Ga4PtIrSr2 (No. 38) / ML-r²SCAN / cell volume per atom: 21.5 Å³ per atom
IrVSe4 (Pmn21) / ML-r²SCAN+rVV10 / cell volume per atom: 20.6 Å³ per atom